A fitted model's guesses

ML WSe2 on a CoSi2(111) electrode by ML-r2SCAN+rVV10 with HSE06 band edges (remark: this method failed a lab check) -> φBn 1.49 eV
CaTiO3(010)/Au(100) interface by ML-r2SCAN+rVV10 (remark: this method failed a lab check) -> work of interfacial separation 1.02 J/m²
BaMgPt2Ga2 in R-3m by ML-r2SCAN -> predicted E_gap 0.00 eV
trigonal SnSiSe3 in P-31m by ML-HSE06 -> predicted E_gap 0.00 eV
rhombohedral NaNbO2 in R3m, V_Na by ML-HSE06 (remark: further charges may be stable) -> acceptor ionization energy (0/-1) 0.05 eV
orthorhombic Rb4NaBr5 in Immm by ML-r2SCAN+rVV10 -> valence-band hole effective mass 3.4 m_0
CaCd2As2(0001) contacted by Pd(111) by ML-r2SCAN+rVV10 with HSE06 band edges (remark: this method failed a lab check) -> φBn 0.52 eV
PdS2(001)/TiNiSn(110) interface by ML-r2SCAN+rVV10 (remark: this method failed a lab check) -> work of interfacial separation 1.74 J/m²
CaSnO3/SrSnO3 on PbHf0.25Sn0.75O3(001) by an ML model of a dielectric-dependent hybrid with spin–orbit coupling (remark: this method failed a lab check) -> conduction band offset of SrSnO3 with respect to CaSnO3 -0.32 eV
Pm-3m ScAl3(100) on F-43m GaSb(110) by ML-r2SCAN+rVV10 (remark: this method failed a lab check) -> work of interfacial separation 1.30 J/m²
SrSb3 in C2/m, Sr and Sb on each other's sites, charge: 0 by ML-r2SCAN+rVV10 -> energy required to interchange two atoms on nearby lattice sites 1.76 eV
crystalline MgMo on amorphous HfSiO4 by ML-r2SCAN (remark: a learned potential made the glass; this method failed a lab check) -> effective metal work function 3.81 eV